Surrogate-model predictions

a film of cubic ZrMo2 (111) on rhombohedral Al2O3 (0001) was studied in ML-predicted r²SCAN+rVV10 (remark: this method failed a lab check: work of separation), where its work of separation equals 2.44 J/m².